Estimates from a network trained on simulations for known or invented materials:

When a dilute Al dopant in tin [Im-3m, #229] is calculated with ML-DFT (r2SCAN), the impurity solution energy relative to its pure element is 0.36 eV. When a dilute Cu solute in C [P63/mmc] is calculated with ML-r²SCAN+rVV10, the impurity solution energy relative to its pure element is 6.87 eV.